formula  symmetry  case  functional  formation energy before geometry optimization [eV]
LaAgSn  P6₃/mmc, No. 194  neutral Sn vacancy (V_Sn), Sn-rich  ML-r²SCAN  2.92
Si₃GeO₈  C2/c, No. 15  neutral O vacancy (V_O), O-rich  ML-r²SCAN  5.8
Zr3Ti2Ag3  P63/mcm  neutral Zr vacancy, Zr-rich  ML-r²SCAN  2.67
YCo3Si2  P6/mmm  neutral Co vacancy, Co-rich  ML-r²SCAN  1.50
V₃Re  Pm3̄n, No. 223  neutral Re vacancy (Vac_Re), Re-rich  ML-r²SCAN  4.26
UVB4  Pbam  neutral B vacancy, B-rich  ML-r²SCAN  2.88
Ca₈SiS₃Se₃  R3̄m, No. 166  neutral Ca vacancy (V_Ca), Ca-rich  ML-r2SCAN+rVV10  3.00
boron nitride  P6̄m2, No. 187  neutral B vacancy (V_B), B-rich  ML-r²SCAN  11.2
NbRu7  P-6m2  neutral Nb vacancy, Nb-rich  ML-r²SCAN  4.25
Sr₅P₂O₉(O₂)  C2/c, No. 15  neutral O vacancy (V_O), O-rich  ML-r²SCAN  1.73
FrNa₂Cu₃P₂  R3̄m, No. 166  neutral Na vacancy (V_Na), Na-rich  ML-r²SCAN  1.57
Ca₃Ga₂N₄  C2/c, No. 15  neutral Ga vacancy (V_Ga), Ga-rich  ML-r²SCAN  6.9